Estimates from a network trained on simulations for real and hypothetical materials.

With ML-r²SCAN, we obtain for Y5P4O in I4 a C12 of 45 GPa.
With ML-r²SCAN, we obtain for ScTl in Pm-3m a C12 of 65 GPa.
Calculations on ZrTiB3 in Cmcm with ML-r²SCAN yield a C12 of 98 GPa.
Calculations on Sc4NiIn3 in C2 with ML-r²SCAN yield a C12 of 54 GPa.
With ML-r²SCAN, we obtain for Ca2Ir3Si5 in C2/c a C12 of 103 GPa.
With ML-r²SCAN, we obtain for La2Mg14V9Ga6As6 in C2/m a C12 of 39 GPa.
With ML-r²SCAN, we obtain for La2Hf4Sc2Ga7Ni in Pmm2 a C12 of 75 GPa.
Calculations on MnTaVS4 in Cm with ML-r²SCAN yield a C12 of 38 GPa.
With ML-r²SCAN+rVV10, we obtain for Sr2TeS in P4/mmm a C12 of 33 GPa.
Calculations on ScGa3Au in P2_1/m with ML-r²SCAN yield a C12 of 67 GPa.
Calculations on Ti2AlGa3 in Cmmm with ML-r²SCAN yield a C12 of 69 GPa.
Calculations on Ba6GaSb2 in P-62m with ML-r²SCAN yield a C12 of 17 GPa.
With ML-r²SCAN, we obtain for Nb6NiRu in I4/mmm a C12 of 160 GPa.
Calculations on LaRuZnGa2 in P4/nmm with ML-r²SCAN yield a C12 of 58 GPa.
Calculations on SrPtTeO6 in P312 with ML-r²SCAN yield a C12 of 111 GPa.
With ML-r²SCAN, we obtain for Al6CrAu in Amm2 a C12 of 60 GPa.
Calculations on Mg5Zn7SnPd5 in Cmmm with ML-r²SCAN yield a C12 of 77 GPa.
With ML-r²SCAN, we obtain for Fr3Cs3H14Os2 in Pc a C12 of 12 GPa.
With ML-r²SCAN, we obtain for Co2AlSi in R3 a C12 of 135 GPa.
Calculations on Sc6Pd5In in Immm with ML-r²SCAN yield a C12 of 89 GPa.
Calculations on InSnNi2As2 in Cmce with ML-r²SCAN yield a C12 of 68 GPa.
Calculations on Cs2InCl4 in I4/mmm with ML-r²SCAN+U+rVV10 yield a C12 of 13 GPa.
With ML-r²SCAN, we obtain for TaNiZn in Ama2 a C12 of 136 GPa.
With ML-r²SCAN, we obtain for La2Cu3Al4Si2 in Pm a C12 of 56 GPa.